Estimates, from a fitted model

For each compound: ML-estimated volume per atom [Å³ per atom]; ML-estimated enthalpy of formation [eV/atom]; ML-estimated Young's modulus [GPa]
CaAl7Sn0.3Au2.7 intermetallic 18.22, -0.43, 118
MgIn4Ru intermetallic 21.3, -0.19, 104
Eu6Gd4Cd3S15 24.7, -2.04, 73
Ni0.15Co0.85In3 intermetallic 20.7, -0.10, 107
Br6FeCl8 (space group I4/mmm) 30.7, -0.37, 12.4
Rb2ZrSi6O15 14.61, -3.14, 117
Ag2ZnGeS4 21.4, -0.49, 56
Sm6S4BrN3 22.2, -2.17, 92
NaLi2Y4La5O15 14.00, -3.49, 151
TaAl2 intermetallic 16.05, -0.27, 224
SrCS3 22.0, -1.07, 36.7
Cs4CdSb2F12 20.3, -2.68, 30.3
CsH3C3SBr2O3 17.52, -0.70, 13.1
Ta3B9Se22 23.3, -0.41, 33.2
LuAs3O9 (space group C2/c, #15) 13.35, -1.98, 101
magnesium cobalt rhodium oxide (Mg3CoRhO6) 10.13, -2.19, 181